Surrogate-model predictions

{"compound": "ZnTe", "space_group": "F-43m", "system": "Ta_Zn-K_i pair", "method": "surrogate HSE06", "energy released by the reaction Ta_Zn(+1) + K_i(+1) → Ta_Zn–K_i(+2) [eV]": -0.16}
{"compound": "bixbyite In2O3", "system": "substitutional Sr on the In site with substitutional Ca on the In site as its nearest neighbour", "method": "estimated HSE06", "reaction energy gain for Ca_In(0) + Sr_In(-1) → Ca_In–Sr_In(-1) [eV]": 0.34}
{"compound": "monoclinic HfO2", "system": "Zr on Hf's site next to interstitial Mn", "method": "ML-HSE06", "fixed-charge binding energy for Zr_Hf(0) + Mn_i(+3) → Zr_Hf–Mn_i(+3) [eV]": 0.1}
{"compound": "ZrSiO4", "space_group": "I41/amd", "system": "interstitial Ni directly beside the F_O substitutional defect", "method": "estimated HSE06", "remark": "shallow levels aren't counted", "+3/+2 ionization level above the VBM [eV]": 1.96}
{"compound": "α-quartz SiO2", "space_group": "P3221", "system": "Hf-on-Si substitution and S on the O sublattice side by side", "method": "ML-estimated HSE06", "remark": "shallow levels aren't counted", "(+2/+1) level measured from the valence band maximum [eV]": 1.23}
{"compound": "WSe2", "system": "Fe_int, q = +1, bulk 2H", "method": "ML-predicted HSE06", "migration barrier [eV]": 0.86}
{"compound": "β-Si3N4", "system": "complex of sulfur in place of one nitrogen atom and an extra, interstitial carbon atom", "method": "estimated HSE06", "binding energy at E_F = mid-gap [eV]": 0.91}
{"compound": "Hf0.5Zr0.5O2 in hafnia's polar orthorhombic form, with Hf and Zr in alternate (001) planes", "system": "Be on Zr's site next to La on Zr's site", "method": "surrogate HSE06", "binding energy for E_F pinned at the host's own trapped hole's level [eV]": 1.17}
{"compound": "GeO2", "space_group": "P3121", "system": "C migration by the interstitial mechanism, α-quartz, charge 0", "method": "ML-estimated r2SCAN", "diffusion barrier [eV]": 2.29}
{"compound": "monoclinic ZrO2", "system": "Al-on-Zr substitution directly beside a single I atom replacing O", "method": "estimated HSE06", "neutral binding energy [eV]": 5.68}
{"compound": "wurtzite GaN", "system": "Lu on the Ga sublattice in the first coordination shell of one Ge atom in place of a host Ga atom", "method": "surrogate HSE06", "binding energy (attraction positive) for Ge_Ga(+1) + Lu_Ga(0) → Ge_Ga–Lu_Ga(+1) [eV]": 0.04}
{"compound": "zinc-blende GaAs", "system": "nearest-neighbour pair of F at an interstitial site and a single In atom replacing Ga", "method": "ML-HSE06", "binding energy (positive if they attract) (In_Ga(0) + F_i(-1) → In_Ga–F_i(-1)) [eV]": 0.04}
{"compound": "ZnSe", "system": "Si_Zn bound to a nearest-neighbour Zn vacancy [-2], zinc-blende", "method": "estimated r2SCAN", "kinetic barrier to long-range diffusion [eV]": 1.59}
{"compound": "bulk 2H-WS2", "system": "nearest-neighbour pair of one Na atom in place of a host W atom and the Cl-on-S substitution", "method": "ML-HSE06", "binding energy (positive if they attract) (Fermi level at the valence band's top) [eV]": 1.58}
{"compound": "h-BN", "system": "Cu_B substitution paired with Lu on the B site", "method": "surrogate HSE06", "remark": "shallow levels aren't counted", "transition level above valence band (+2/+1) [eV]": 0.06}
{"compound": "zinc-blende InP", "system": "Y_In-K_i complex", "method": "ML-predicted HSE06", "binding energy (positive if they attract) (Y_In(0) + K_i(+1) → Y_In–K_i(+1)) [eV]": 0.06}